Surrogate-model predictions

Q: What does ML-predicted HSE06 give for Fe on Hf's site next to Sc on Hf's site in monoclinic HfO2 (P21/c) (remark: shallow levels aren't counted)?
A: The (2+/+) charge transition level below the CBM is 5.57 eV.

Task: estimate the estimated HSE06 result for Mg on Si's site next to interstitial F in 4H-SiC (P63mc).
Answer: Eb (neutral pair from neutral constituents, positive if bound) 3.21 eV